Rough figures, taken from calculations and perturbed at random

Task: estimate the approximate DFT-r2SCAN result for diffusion of interstitial silver in tetragonal GeO₂ [P4₂/mnm, No. 136] (rutile, +2 charge state, unpaired electrons: 1).
Answer: migration barrier (along [0 0 1]) 0.05 eV

Task: estimate the approximate DFT-r2SCAN result for diffusion of interstitial silicon in monoclinic Al₂O₃ [C2/m, No. 12] (θ-phase, +4 charge state) (remark: In r2SCAN a form with the displaced host atom further from the guest, or the host further rearranged, lies up to 0.2 eV below the lowest compact form).
Answer: migration barrier (along [0 1 0]) 1.45 eV